At the ML-DFT-r2SCAN level, AgAu(CN)4 (silver tetracyanoaurate) (No. 13) shows an electronic permittivity of 3.1.